Machine-learning estimates, not calculations

Fm-3m Ag(110) on Fd-3m Fe3O4(111)
functional: ML-estimated r²SCAN+rVV10
work of separation: 1.9 J/m2

tetragonal MgSiAs2(110)/trigonal MgBr2(0001) junction
functional: ML-estimated r²SCAN+rVV10
work of separation: 0.2 J/m2